Na₃Y₃US₈ [R3̄m, No. 166]
functional: ML-GW (G0W0@HSE06)
predicted electronic band gap: 2.74 eV

Ge₅O(AsO₄)₆ [R3̄c, No. 167], neutral As vacancy (V(As)), As-rich growth conditions
functional: ML-r²SCAN
defect formation energy: 8.99 eV